ML-r²SCAN gives non-crystalline 62.1MgO-29.7Ta2O5-8.3La2O3 (mol%) (remark: a learned potential made the glass) an estimated band gap (tail states included) of 3.9 eV.
ML-r2SCAN+U predicts that orthorhombic RbPbLaF6 [Imm2] (remark: without LO-TO splitting) has a highest-frequency Γ mode without LO–TO splitting of 377 cm-1.